* interface of Al$_{0.875}$Ga$_{0.125}$As with In$_{0.5}$Al$_{0.5}$P, strained to GaAs$_{0.0625}$P$_{0.9375}$ (001): ML-HSE06 with spin–orbit coupling (remark: this method failed a lab check) valence-band edge of Al$_{0.875}$Ga$_{0.125}$As above that of In$_{0.5}$Al$_{0.5}$P 0.3 eV
* Mg2Pt3Zn (Cmmm): ML-DFT (r2SCAN) (remark: without LO-TO splitting) ω$_{max}$(Γ) 288 cm⁻¹
* C$_{26}$H$_{22}$N$_6$ (Im-3m): ML-G0W0 with spin-orbit coupling estimated VBM–CBM gap 5.0 eV
* Sc$_3$Te$_2$O$_2$ (C2/m): ML-DFT (r2SCAN) room-temperature resistivity 69 μΩ-cm
* Ca$_2$TiSnSi$_2$O$_{10}$ (P-1), interstitial Sc atom: ML-hybrid DFT (HSE06) (remark: further charges may be stable) (0/+) donor level above the valence band 4.2 eV
* Zr3As3Te (I-43m), neutral Te vacancy, Te-rich: ML-DFT (r2SCAN) defect formation energy 2.8 eV
* Y$_4$PdSn (F-43m): ML-DFT (r2SCAN) formation energy -0.7 eV per atom
* glassy strontium zirconium oxynitride (Sr$_{0.84}$Zr$_{0.16}$O$_{0.604}$N$_{0.37}$): ML-r²SCAN+rVV10 (remark: a learned potential made the glass) ρ 4.4 g/cm^3
* Mg$_2$ZrTi$_4$Cd$_2$CN$_5$ (P4/mmm): ML-DFT (r2SCAN) rigidity modulus 102 GPa
* BSiCN (P3m1), (11-20) slab: ML-RPBE RPBE-calculated oxygen adsorption energy ΔE_O* 0.1 eV
* amorphous Ti81Zr19: ML-DFT (r2SCAN) (remark: a learned potential made the glass) ρ 5.1 g/cm^3
* ZnGaCrSe4 (P42/nnm): ML-DFT (r2SCAN) valence-band hole effective mass 1.0 m_0
* MgHgSi2P4 (I-4), Li on Hg's site, in the growth that favours it most: ML-r²SCAN with HSE06 band edges (remark: further charges may be stable) defect formation enthalpy with the Fermi energy at midgap 0.3 eV
* Sr(001) on SrMoO4(001) (scheelite structure): ML-r²SCAN+rVV10 (remark: this method failed a lab check) W$_{sep}$ 1.0 J/m^2
* glassy S$_{0.65}$Sb$_{0.26}$Ge$_{0.09}$: ML-hybrid DFT (HSE06) (remark: a learned potential made the glass) estimated bandgap energy with band tails omitted 2.5 eV
* Rb$_2$KInBr$_4$ (P2/m): ML-r²SCAN+rVV10 estimated VBM–CBM gap 3.4 eV
* P4$_2$/mnm RuO$_2$(101) on top of Fd-3m ZrMo$_2$(111): ML-r²SCAN+rVV10 (remark: this method failed a lab check) W$_{sep}$ 5.5 J/m^2
* ordered Cd$_{0.5}$Zn$_{0.5}$Te (Cm), Li dopant on a Zn site, in the growth that favours it most: ML-r²SCAN+rVV10 with HSE06 band edges (remark: further charges may be stable) defect formation enthalpy with the Fermi energy at midgap -0.1 eV
* Ti2Te3Ru6Se9O4 (Pmn21): ML-r²SCAN+rVV10 rigidity modulus 58 GPa
* crystalline Ti3TaC4 on amorphous ZrO2 with 7 O/nm² between them: ML-DFT (r2SCAN) (remark: a learned potential made the glass; this method failed a lab check) metal gate effective work function 3.7 eV
* Au$_5$Sn$_2$ (P4/mmm), (112) slab: ML-RPBE ΔE$_{ads}$(HCOO) at the RPBE level -0.4 eV
* Au8Se (I4/mmm): ML-DFT (r2SCAN) estimated VBM–CBM gap 0.0 eV
* glassy La$_{0.42}$Zr$_{0.39}$Nb$_{0.19}$O$_{1.89}$: ML-r²SCAN+rVV10 (remark: a learned potential made the glass) energy of formation from the elements -3.6 eV per atom
* C49-TiSi2 on β-Ga2O3(100): ML-DFT (r2SCAN) interface energy per unit area -1.6 J/m^2
* Mg$_3$N$_6$Te$_2$ (R-3): ML-r²SCAN+rVV10 rigidity modulus 73 GPa
* AlAs0.6875Sb0.3125/In0.1875Al0.75Ga0.0625As0.6875Sb0.3125 on In0.875Al0.125As(001): ML-HSE06 with spin–orbit coupling (remark: this method failed a lab check) conduction-band edge of In$_{0.1875}$Al$_{0.75}$Ga$_{0.0625}$As$_{0.6875}$Sb$_{0.3125}$ above that of AlAs$_{0.6875}$Sb$_{0.3125}$ 0.1 eV
* Ca3Mn3GaPd8 (P2/m): ML-DFT (r2SCAN) estimated VBM–CBM gap 0.0 eV
* Sr$_6$As$_2$PI$_3$ (C2/m): ML-r²SCAN+rVV10 electron effective mass 0.5 m_0
* LaBi2O4Cl (P4/mmm): ML-DFT (r2SCAN) estimated VBM–CBM gap 1.7 eV
* Pnma Cr$_3$C$_2$(001) on top of R-3m RbLaSe$_2$(0001): ML-r²SCAN+rVV10 (remark: this method failed a lab check) W$_{sep}$ 0.3 J/m^2
* glassy Si$_{0.59}$Y$_{0.34}$Ti$_{0.07}$O$_{1.83}$: ML-DFT (r2SCAN) (remark: a learned potential made the glass) form. energy -3.2 eV per atom
* monolayer PbI$_2$ in contact with Mo(110): ML-r²SCAN+rVV10 with HSE06 band edges (remark: this method failed a lab check) barrier height Φ$_{Bn}$ 1.0 eV